Properties predicted by machine learning for known or invented materials (not simulated directly):

Formula, Space group, Theory, Result
"Immm CsS(011) on Fd-3m C(110), fit 4", -, ML-r2SCAN+rVV10 with HSE06 band edges, band offset CBM(film) − CBM(substrate) -0.82 eV
Ag₂Ba₂Ca, Cmcm, ML-DFT-r2SCAN, mass per unit volume 4.72 g/cm^3
Sn₄Ir₃, Pnma, ML-DFT-r2SCAN, cohesive energy 5.14 eV/atom
Bi₄Te, Cm, ML-r2SCAN+rVV10, Poisson's ratio 0.290